Estimated by a model fitted to DFT

Formula & Space group & Case & Functional & Migration barrier [eV] \\
\hline
hafnium oxide HfO$_2$ & Pca2$_1$, #29 & vacancy-assisted diffusion of substitutional Ni on Hf sites, polar orthorhombic, -2 charge state & estimated HSE06 & 2.97 \\
aluminum oxide Al$_2$O$_3$ & R$\bar{3}$c, #167 & P hopping between interstitial positions, corundum, +1 charge state & ML-estimated HSE06 & 2.03 \\
tin oxide SnO & P4/nmm, #129 & Fe hopping between interstitial positions, tetragonal, +2 charge state & ML-estimated r²SCAN & 0.67 \\
titanium oxide TiO$_2$ & P4$_2$/mnm, #136 & Ag hopping between interstitial positions, rutile, +3 charge state & ML-estimated r²SCAN & 0.79 \\
copper oxide Cu$_2$O & Pn$\bar{3}$m, #224 & Ti hopping between interstitial positions, cuprite, +1 charge state & ML-r²SCAN & 0.63 \\
BN & P6$_3$/mmc, #194 & La hopping between interstitial positions, hexagonal, +3 charge state & estimated HSE06 & 0.89 \\
CdTe & F-43m & O migration by the vacancy mechanism, zinc-blende, on Te's site, paired with a vacancy of Te, charge +1 & ML-HSE06 & 1.56 \\
magnesium oxide MgO & Fm$\bar{3}$m, #225 & Te hopping between interstitial positions, rock-salt, -2 charge state & surrogate r²SCAN & 1.93 \\
zinc telluride ZnTe & F$\bar{4}$3m, #216 & H hopping between interstitial positions, zinc-blende, -1 charge state & ML-estimated HSE06 & 0.88 \\
indium oxide In$_2$O$_3$ & Ia$\bar{3}$, #206 & vacancy-assisted diffusion of substitutional Nb on In sites, bixbyite, -1 charge state & surrogate HSE06 & 3.15 \\
gallium arsenide GaAs & F$\bar{4}$3m, #216 & vacancy-assisted diffusion of substitutional W on Ga sites, zinc-blende, -2 charge state & surrogate r²SCAN & 2.35 \\
lanthanum aluminum oxide LaAlO$_3$ & R$\bar{3}$c, #167 & Pt hopping between interstitial positions, rhombohedral, +2 charge state & ML-predicted HSE06 & 2.47 \\
zirconium oxide ZrO$_2$ & P2$_1$/c, #14 & vanadium hopping between interstitial positions, monoclinic, +5 charge state & surrogate r²SCAN & 1.96 \\
HfSiO4 & I41/amd & Mn migration by the interstitial mechanism, zircon-type, charge +2 & ML-HSE06 & 0.48 \\
YF3 & Pnma & Pd migration by the interstitial mechanism, orthorhombic, charge +2 & ML-estimated r²SCAN & 1.91 \\
GeO$_2$ & P4$_2$/mnm, #136 & Co hopping between interstitial positions, rutile, +1 charge state & ML-r²SCAN & 0.51 \\
Ta & Im-3m & Ga migration by the vacancy mechanism, bcc, on Ta's site, paired with a vacancy of Ta & ML-estimated r²SCAN & 0.95 \\
zirconium nitride ZrN & Fm$\bar{3}$m, #225 & vacancy-assisted diffusion of substitutional Pt on Zr sites, rock-salt & surrogate r²SCAN & 3.74 \\
SiC & P63mc & Co migration by the interstitial mechanism, 4H, charge +2 & ML-predicted r²SCAN & 2.35 \\
gallium nitride GaN & P6$_3$mc, #186 & Re hopping between interstitial positions, wurtzite, +3 charge state & ML-estimated r²SCAN & 1.62 \\
zinc sulfide ZnS & F$\bar{4}$3m, #216 & vacancy-assisted diffusion of substitutional Ta on Zn sites, zinc-blende, neutral & ML-predicted HSE06 & 1.71 \\
TaN & P-6m2 & H migration by the vacancy mechanism, WC-type, on Ta's site, paired with a vacancy of Ta & surrogate r²SCAN & 3.07 \\
La2O3 & P-3m1 & As migration by the interstitial mechanism, hexagonal, charge +5 & estimated r²SCAN & 2.07 \\
YOF & R$\bar{3}$m, #166 & vacancy-assisted diffusion of substitutional Fe on Y sites, rhombohedral, -3 charge state & ML-r²SCAN & 3 \\
C & Fd$\bar{3}$m, #227 & vacancy-assisted diffusion of substitutional Se on C sites, diamond-cubic, -2 charge state & surrogate HSE06 & 8.76 \\
calcium fluoride CaF$_2$ & Fm$\bar{3}$m, #225 & vacancy-assisted diffusion of substitutional Ge on Ca sites, fluorite-type, neutral & estimated r²SCAN & 1.97 \\
ZnSe & F-43m & As migration by the vacancy mechanism, zinc-blende, on Se's site, paired with a vacancy of Se, charge -1 & ML-estimated HSE06 & 2.4 \\
Sc2O3 & Ia-3 & C migration by the vacancy mechanism, bixbyite, on O's site, paired with a vacancy of O, charge -2 & estimated r²SCAN & 3.01 \\
Y3Al5O12 & Ia-3d & Se migration by the vacancy mechanism, garnet, on O's site, paired with a vacancy of O, charge 0 & ML-r²SCAN & 3.76 \\
titanium nitride TiN & Fm$\bar{3}$m, #225 & vacancy-assisted diffusion of substitutional P on N sites, rock-salt & surrogate r²SCAN & 3.95 \\
ordered In$_{0.5}$Ga$_{0.5}$As & P$\bar{4}$m2, #115 & Ru hopping between interstitial positions, ordered zinc-blende, +3 charge state & ML-estimated HSE06 & 1.15 \\
Si & Fd$\bar{3}$m, #227 & Re hopping between interstitial positions, diamond-cubic, neutral & ML-predicted HSE06 & 1.61 \\